Formula & Space group & Method & Result \\
\hline
Sc₂Ca₃Mg₂ & C2/m, #12 & ML-r2SCAN meta-GGA & plasma frequency 2.5 eV \\
Li₄Ta₂B₇C₅ & P6₃/mcm, #193 & ML-r2SCAN, from the Fermi surface & mean plasma frequency 3.4 eV \\
Cu₂GaTeSe₄ & P1, #1 & ML-r2SCAN+rVV10 & plasma frequency 1.9 eV \\
Hf4Ni3Sn7Pd2 & Pnma & ML-r2SCAN meta-GGA & plasma frequency 2.5 eV \\